Machine-learning estimates for known or invented materials (not simulated directly):

With ML-DFT-r2SCAN, we obtain for the (0001) surface of Ba3GaN3 (P63/m) an ionization energy of 2.92 eV.

Calculations on CaZrO3/SrZr0.25Sn0.75O3 on SrTiO3(001) with an ML model of a dielectric-dependent hybrid + spin-orbit coupling (remark: this method failed a lab check) yield an electron barrier from the first layer into the second of -0.78 eV.

Calculations on monoclinic Co2In4Sn6O21 (cobalt indium tin oxide) (No. 12) with ML-r²SCAN, quasi-harmonic to first order yield a mean linear thermal expansion at 300 K by r2SCAN of 5.5 10⁻⁶/K.

Calculations on tetragonal Cs2MgF4 (cesium magnesium fluoride) (No. 139) with ML-DFT-r2SCAN yield an electronic permittivity of 2.27.

Calculations on Br on Se's site in LaBiCu2O2Se2 (P4mm) (in the growth that favours it most) with ML-r²SCAN with HSE06 band edges (remark: further charges may be stable) yield a formation energy with Fermi level in mid gap of 0.83 eV.

Calculations on the rock-salt LaBi(100)/B2 HoMg(100) interface, coincidence cell 2 with ML-r²SCAN+rVV10 (remark: this method failed a lab check) yield a work of separation of 1.45 J/m².

Calculations on triclinic CaV2Ga2AgSn (No. 1) with ML-DFT-r2SCAN yield a formation energy of -0.28 eV/atom.

Calculations on h-BN monolayer supported on RuAl(110) with ML-r²SCAN+rVV10 with HSE06 band edges (remark: this method failed a lab check) yield an electron barrier of 3.05 eV.

Calculations on the (1 3 1) surface of monoclinic Sc4VC4 (scandium vanadium carbide) (No. 12) with ML-DFT-PBEsol yield a surface energy of 1.40 J/m2.

With ML-r²SCAN+rVV10, we obtain for amorphous titanium silicon zirconium oxide (Ti0.5Si0.3Zr0.2O2) (remark: a learned potential made the glass) a density of 3.66 g/cm³.

With ML-DFT-r2SCAN, we obtain for Zn3Si deposited on amorphous Al2O3 (remark: a learned potential made the glass) a unrelaxed work of separation of 0.99 J/m².

Calculations on β-Al1.25In0.5Ga0.25O3/β-Al1.25In0.25Ga0.5O3 on β-Al0.5In0.5GaO3(−201) with an ML model of a dielectric-dependent hybrid + spin-orbit coupling (remark: this method failed a lab check) yield an electron barrier from the first layer into the second of 0.01 eV.

With ML-r²SCAN+rVV10, we obtain for the (100) surface of Zr3B2P8O24F10 (P-1) an ionization energy of 8.47 eV.

Calculations on tetragonal MoSi2(101) deposited on cubic InAs(110) with ML-r²SCAN+rVV10 with HSE06 band edges (remark: this method failed a lab check) yield an electron barrier of -0.58 eV.

With ML-DFT-r2SCAN, we obtain for Na2CdF4 (Pbam) a formation energy of -2.75 eV/atom.

Calculations on triclinic C15H16N2O3S (No. 2) with ML-r²SCAN+rVV10 yield a hole mass of 10.6 m_e.

Calculations on 2L-NaReO2F4 with ML-r²SCAN+rVV10 (remark: this method failed a lab check) yield a work of separation of 0.296 J/m².

Calculations on P4/mmm K2PdCl4(111) on R-3m LiRhO2(0001) with ML-r²SCAN+rVV10 with HSE06 band edges yield a valence offset (film less substrate) of -1.40 eV.

With ML-r²SCANh, we obtain for FeBO3 (R-3c) (remark: without LO-TO splitting) a highest zone-center phonon frequency of 1259 cm-1.

With ML-DFT-r2SCAN, we obtain for the (102) surface of La3SbO3 (P42/mnm) an ionization energy of 2.79 eV.

With ML-DFT-r2SCAN, we obtain for monoclinic Ir3Rh3Au10 intermetallic (No. 5) a shear modulus of 45.2 GPa.

With ML-DFT-r2SCAN, we obtain for amorphous Zr–Si–B (73 at.% Zr, 12 at.% Si and 15 at.% B) (remark: a learned potential made the glass) a density of 6.08 g/cm³.

Calculations on antisite manganese on the sulfur sublattice (Mn_{S}) in tetragonal CdMnS2 (cadmium manganese sulfide) (No. 115) with ML-r²SCAN with HSE06 band edges (remark: further charges may be stable) yield a transition level above valence band (+1/0) of 1.74 eV.

Calculations on LuSe2 (Immm) with ML-DFT-r2SCAN yield a formation energy of -1.68 eV/atom.